Surrogate-model predictions

formula  functional  remark  interfacial work of separation [J m⁻²]
F-43m AlSb(111)A on P-421m BaSe3(100)  surrogate r2SCAN+rVV10  -  1.32
Fm-3m SrO(100) on Cmcm La3TaO7(100)  surrogate r2SCAN+rVV10  -  0.77
P6/mmm NbAu2(11-20) on Pa-3 PdAs2(100)  surrogate r2SCAN+rVV10  -  2.54
Fd-3m NdPt2(111) on P-62m Pd2Si(0001)  surrogate r2SCAN+rVV10  -  3.1
La(001) on B-ended YB2(0001) (aluminium diboride structure)  surrogate r2SCAN+rVV10  this method has passed no lab check, and failed one on pairs that react  4.46
I4/mcm Nb5Ge3(110) on P63/mmc Ti2GaN(0001)  surrogate r2SCAN+rVV10  -  4.62
Cmcm TiSi2(001) on C2/c SnNb2O6(100)  surrogate r2SCAN+rVV10  this method failed a lab check: work of separation  0.46
Os(0001) on SiC(11−20) (4H structure)  surrogate r2SCAN+rVV10  this method failed its lab check  4.22
Pm-3m HoHg(111) on Cmcm ZrSi(010)  surrogate r2SCAN+rVV10  -  2.34
interface between Li(110) and Ti2N(110)  surrogate r2SCAN+rVV10  this method has passed no lab check, and failed one on pairs that react  1.95
P63/mmc Mg(0001) on Pbcn Mo2C(010)  surrogate r2SCAN+rVV10  -  2.89
Pbca PdSe2(001) on Fm-3m LiF(100)  surrogate r2SCAN+rVV10  -  0.27
P43212 Y2Ge2O7(001) on Pnma BaBr2(100)  surrogate r2SCAN+rVV10  -  0.72
Cmcm ZrSi2(010) on I41/a SrWO4(112)  surrogate r2SCAN+rVV10  this method failed a lab check: work of separation  1.45
P63/mmc Ru(10-10) on Fm-3m Au(111)  surrogate r2SCAN+rVV10  -  3.34
interface between CuPd(110) and AlF3(11−20)  surrogate r2SCAN+rVV10  this method failed a lab check: a work of adhesion's change between two substrates  0.33